orthorhombic CaSiN2(001) surface (Imm2) | ML-r2SCAN meta-GGA | estimated surface bandgap E_g: 2.22 eV
rhombohedral Ba3Al7Pt2 intermetallic (R-3m) | ML-r2SCAN meta-GGA | absorption cross section per particle volume (C_abs/V) for a small sphere immersed in water, 700 to 1350 nm: 5.74 μm²/μm³
rhombohedral SrBi7GaAl7O24 (R3) | ML-r2SCAN meta-GGA | net magnetic moment μ: 0.005 μ_B/atom
orthorhombic yttrium selenide (Y2Se3) (Fddd), Ca_{Y}, in the growth that favours it most | ML-r2SCAN+rVV10 with HSE06 band edges (remark: further charges may be stable) | energy of formation for net charge +1 with the electron chemical potential at the VBM: 1.64 eV
orthorhombic Se3Ge2 (Cmcm) | ML-DFT (PBEsol) | net magnetic moment μ: 0.000 μ_B/atom
film of MgO(100) (Fm-3m) on SiGe(110) (F-43m) | ML-r2SCAN+rVV10 with HSE06 band edges | conduction-band offset (film minus the substrate): 3.72 eV
trigonal barium strontium antimonide (Ba2SrSb2) (P-3m1) | ML-r2SCAN+rVV10 | conduction-band effective mass parallel to the ab plane: 0.39 m_e
orthorhombic Ba16In4Ag9Sn3 intermetallic (Pmm2) | ML-r2SCAN meta-GGA | imaginary dielectric function ε_2 (interband only) at 5 eV: 3.98